Predictions of a model fitted to DFT for materials that may not exist (not first-principles results).

crystal	method	n-type barrier height [eV]
film of Tl(0001) on tetragonal zirconia-structured HfO2(001)	ML-r²SCAN+rVV10 with HSE06 band edges	1.3